orthorhombic Ca3Pu3Ti2Ge2Te3O20 (space group P212121) by ML-r2SCAN shifted to the HSE06 gap => refractive index n (λ = 589 nm) 2.23
tetragonal Na10SbPO9 (space group I-42m) by ML-DFT (r2SCAN) => ν of the strongest IR band 840 cm^-1
tetragonal NbIr6Ag (space group P4/mmm) by ML-DFT (r2SCAN) => imaginary part of the dielectric constant at a wavelength of 633 nm 37.6
tetragonal Cu5ZnAl2 (space group I41/amd) by ML-DFT (r2SCAN) => magnitude of the spin polarization at the Fermi level 4.0 %
monoclinic Pt3Mg7Al4 (space group C2/m) by ML-DFT (r2SCAN) => largest principal value of ωp 5.41 eV
monoclinic La12Si3Ni4GeSe28 (space group Cc) by ML-r2SCAN+rVV10 and r2SCAN => square of the maximum thickness-mode electromechanical coupling factor 3.29 %
NaMoO2(AsO4) (space group P-1) by ML-DFT (r2SCAN) => sub-bandgap reflectance 0.094
trigonal Ba2AlIn3Pd2Pt2 (space group P312) by ML-DFT (r2SCAN) => LSPR quality factor −ε′/ε″ (λ = 633 nm) 0.78
triclinic Zr9Ta2B2N6 (space group P-1) by ML-DFT (r2SCAN) => crystal density 8.19 g/cm3
MgGeP2(001) on a TlSbTe2(10-11) substrate by ML-r2SCAN+rVV10 => shortest interatomic distance across the interface 2.49 Å
monoclinic SrCa2Ga3Fe6Pd3 (space group C2) by ML-DFT (r2SCAN) => CIE L* 78.1
tetragonal W2Ge (space group P4/nmm) by ML-DFT (r2SCAN) => total DOS at the Fermi energy 0.335 per eV per atom
cubic Ru3IrSi4 (space group Im-3m) by ML-DFT (r2SCAN) => interband part of Im ε(ω) at a photon energy of 1.25 eV 6.8
Ca8Zn3Ga12FeAg16 (space group Pc) by ML-DFT (r2SCAN) => intensity reflection coefficient at 633 nm 69.6 %
rhombohedral Ca3Y(BO3)3 (space group R-3), T/K = 300 by ML-DFT (r2SCAN) => percentage of the inverse lifetime of heat-carrying phonons due to four-phonon collisions 25.5
tetragonal La2Ag4GaSb3 (space group P-4m2) by ML-DFT (r2SCAN) => intensity reflection coefficient at 550 nm 50.4 %